* SnSe$_{2}$ monolayer/TaC (100) interface: ML-r2SCAN+rVV10 with HSE06 band edges (remark: this method failed a lab check) n-SBH 0.0 eV
* antimonene monolayer/Cu (110) interface: ML-r2SCAN+rVV10 with HSE06 band edges (remark: this method failed a lab check) n-SBH 0.7 eV
* Bi$_{2}$Se$_{3}$ monolayer/Ca$_{2}$N interface: ML-r2SCAN+rVV10 with HSE06 band edges (remark: this method failed a lab check) n-SBH -0.7 eV
* WSi$_{2}$N$_{4}$ monolayer/ZrSiSe interface: ML-r2SCAN+rVV10 with HSE06 band edges (remark: this method failed a lab check) n-SBH 2.0 eV
* BiOI monolayer/Nb$_{2}$CS$_{2}$ interface: ML-r2SCAN+rVV10 with HSE06 band edges (remark: this method failed a lab check) n-SBH 0.9 eV
* GaSe monolayer/Ta$_{2}$Se interface: ML-r2SCAN+rVV10 with HSE06 band edges (remark: this method failed a lab check) n-SBH 0.5 eV
* GeSe monolayer/ZrSiTe interface: ML-r2SCAN+rVV10 with HSE06 band edges (remark: this method failed a lab check) n-SBH 1.6 eV
* Bi$_{2}$Se$_{3}$ monolayer/TaN (110) interface: ML-r2SCAN+rVV10 with HSE06 band edges (remark: this method failed a lab check) n-SBH -0.5 eV